Surrogate-model predictions

estimated r2SCAN+rVV10 gives the MgCu2-type YPt₂ (111)/monoclinic Ta₂O₅ (100) interface (remark: this method failed a lab check: work of separation) a work of separation of 2.28 J/m².

estimated r2SCAN+rVV10 predicts that the interface between Y (0001) and ReB₂ (112̄0) (remark: this method has passed no lab check, and failed one on pairs that react) has a work of separation of 3.95 J/m².

estimated r2SCAN+rVV10 predicts that the tetragonal TaAs (001)/cubic SrTiO₃ (100) interface (remark: this method failed a lab check: work of separation) has a work of separation of 2.08 J/m².

estimated r2SCAN+rVV10 gives the cubic Sc₃InN (110)/skutterudite IrAs₃ (110) interface (remark: this method failed a lab check: work of separation) a work of separation of 3.03 J/m².

estimated r2SCAN+rVV10 predicts that the MAX-phase Ti₂GaN (0001)/tetragonal CuInS₂ (103) interface (remark: this method failed a lab check: work of separation) has a work of separation of 3.56 J/m².

estimated r2SCAN+rVV10 gives the interface between Al (111) and Li₂SiO₃ (100) (remark: this method failed a lab check: a work of adhesion's change between two substrates) a work of separation of 0.47 J/m².

estimated r2SCAN+rVV10 gives the hexagonal Pt₂Si₃ (0001)/orthorhombic ZrGe₂ (001) interface a work of separation of 2.4 J/m².

estimated r2SCAN+rVV10 gives Cu3Au(111) on MoO2(−101) (tugarinovite structure) (remark: this method has passed no lab check, and failed one on pairs that react) a work of separation of 1.24 J/m².

estimated r2SCAN+rVV10 gives the cubic HfW₂ (110)/W5Si3-type V₅Si₃ (110) interface a work of separation of 5.29 J/m².

estimated r2SCAN+rVV10 predicts that the hexagonal Pt₂Si₃ (0001)/cubic Fe (111) interface has a work of separation of 4.75 J/m².

estimated r2SCAN+rVV10 predicts that the tetragonal MoSi₂ (110)/trigonal La₂O₃ (0001) interface (remark: this method failed a lab check: work of separation) has a work of separation of 1.14 J/m².

estimated r2SCAN+rVV10 gives La(111) on B-ended W2B(001) (CuAl2 structure) (remark: this method has passed no lab check, and failed one on pairs that react) a work of separation of 3.06 J/m².